{"compound": "cubic TiN(100)/tetragonal MgGeAs₂(001) interface", "method": "ML-r2SCAN+rVV10", "remark": "this method failed a lab check", "work of separation W_sep [J/m2]": 1.06}
{"compound": "P4/mmm MnAl(001) on I4/mmm La2O2Te(102)", "method": "ML-r2SCAN+rVV10", "remark": "this method failed a lab check", "work of separation W_sep [J/m2]": 1.11}
{"compound": "monoclinic NbSe₃(001)/cubic PtSn₂(111) interface", "method": "ML-r2SCAN+rVV10", "remark": "this method failed a lab check", "work of separation W_sep [J/m2]": 0.62}
{"compound": "cubic DyNiSb(110)/SiC(110) [F-43m] interface", "method": "ML-r2SCAN+rVV10", "remark": "this method failed a lab check", "work of separation W_sep [J/m2]": 2.57}